However they are worded, all statements below give machine-learned estimates of the named method's results, not calculations or measurements. Some random noise has been added.

In the ML-estimated HSE06 description of a pair of adjacent defects in monolayer WSe2 comprising a single F adatom and the Co-on-W substitution, the binding energy (energy released when two neutral defects form a neutral pair) is 1.6 eV.
Within ML-estimated HSE06, the neutral complex binding energy for a single Pd interstitial with one Pt atom in place of a host Mo atom as its nearest neighbour in bulk 2H-MoS2 comes to 1.11 eV.
This section concerns MgO(001) (rock salt structure) covered first with S at 1/2 monolayer coverage and then with Ru(0001) (remark: not checked against measurements), whose relaxed separation energy per unit area in ML-estimated r2SCAN is 0.38 J/m2.
Q: What is the ML-estimated r2SCAN interface segregation energy (referenced to the dopant inside the semiconductor, negative if the best interface site attracts it) for a single Pd interstitial at the interface of Si(110) with an overlayer of Nb3Pt (remark: an idealized interface)? A: -1.7 eV.
With ML-estimated r2SCAN, the interface segregation energy (referenced to the dopant inside the semiconductor, negative if the best interface site attracts it) for an interface between Ta2Co and Si(001) containing C occupying one Si site (remark: an idealized interface) is about -0.4 eV.
This section concerns a complex of one vacancy and one Si and one Sb on adjoining lattice sites in germanium, whose total binding energy (energy released on assembling the neutral cluster from isolated neutral defects) in ML-estimated HSE06 is 1.54 eV.
The predicted interstitial binding energy (relative to the existing neutral cluster and a distant neutral interstitial, positive if bound) for a vacancy with two P on neighbouring lattice sites in Si (Fd-3m) with an interstitial W atom attached, using ML-estimated HSE06, is 2.55 eV.
If you need the interfacial dopant segregation energy for Ga occupying one Si site located at the SiGe(001)/WIr boundary (remark: an idealized interface), ML-estimated r2SCAN gives about -0.3 eV.
For a system consisting of a single O interstitial and an interstitial Zn atom in adjacent positions in the InGaAs2 lattice, the ML-estimated HSE06 pairing energy (isolated neutral defects minus neutral pair, positive if bound) is 1.13 eV.
Note that the ML-estimated HSE06 binding energy (drop in energy from two distant neutral defects to one neutral pair) for a pair of adjacent defects in LaAlO3 comprising substitutional Cu on the Al site and the Cd_Al substitutional defect is 0.62 eV.
System: one Y atom in place of a host Sc atom directly beside Fe occupying one Sc site in bixbyite Sc2O3; functional: ML-estimated HSE06; association energy (energy released on pairing, with all species neutral): 0.4 eV.
Within ML-estimated HSE06, the interstitial detachment energy (cost of moving the added interstitial far from the cluster, all species neutral) for interstitial Ni bound to the dopant-decorated vacancy SV in Si (Fd-3m) comes to 3.46 eV.
The ML-estimated HSE06 value of the interstitial trapping energy (energy before capture minus energy after, neutral charge states throughout) for an extra H atom between lattice sites attached to the vacancy-dopant cluster Sn2V in Ge is about 1.5 eV.
For SiO2 with the Sc_Si substitutional defect sitting right next to N at an interstitial site (remark: all defects neutral), the defect-defect binding energy expected from ML-estimated HSE06 is 1.31 eV.
Our ML-estimated r2SCAN estimate of the segregation energy (best interface site versus semiconductor bulk, negative values favour pile-up) for an interstitial Sc atom in the interfacial region of Ag (fcc)/Ge(111) (remark: an idealized interface) is -1.4 eV.
As for a film of Sb(0001) on TaN-ended Ta2N(-12-11) (ε-Fe2N structure) with 2.9 atoms/nm² of Mg at the interface (remark: not checked against measurements), the relaxed work of separation (cost per unit area of detaching the film, with the impurity on the more favourable face) with ML-estimated r2SCAN comes out at 1.4 J/m2.
Q: What is the ML-estimated HSE06 defect-pair binding energy for germanium with one S atom in an interstitial position sitting right next to a single Ni interstitial (remark: all defects neutral)? A: 1.0 eV.
For Cu(001) deposited over Cl at 7.4 atoms per nm² on FeSi-type CoSi(110) (remark: this method has passed no lab check, and failed one on pairs that react), the interfacial work of separation (both surfaces relaxed, impurity retained by the one that binds it more strongly) at the ML-estimated r2SCAN+rVV10 level of theory is about 0.6 J/m².
